Surrogate-model predictions

SrF2(111) with a hexagonal Co(0001) overlayer was studied in ML-r²SCAN+rVV10 (remark: this method failed a lab check: work of separation), where its work of separation W_sep equals 0.5 J/m2.

Within ML-r²SCAN+rVV10, the Hf(0001)/B-terminated ScB2(0001) interface (remark: this method has passed no lab check, and failed one on pairs that react) is found to have a work of separation W_sep of 7.8 J/m2.

ScNbO4(110) with a Mg(10-11) overlayer was studied in ML-r²SCAN+rVV10 (remark: this method failed a lab check: work of separation), where its work of separation W_sep equals 1.1 J/m2.

Within ML-r²SCAN+rVV10, Yb(110) with a Cu(111) overlayer is found to have a work of separation W_sep of 2.3 J/m2.